# Output of a DFT surrogate (not first-principles results)

According to ML-r²SCAN+rVV10 with HSE06 band edges, Ba(110) on Ta2O5(100) (B-type pentoxide structure) has an n-type barrier height of 0.4 eV.
According to ML-r²SCAN+rVV10 with HSE06 band edges, TiAl(101) on top of corundum-type In<sub>2</sub>O<sub>3</sub>(01−12) has an n-type barrier height of -0.7 eV.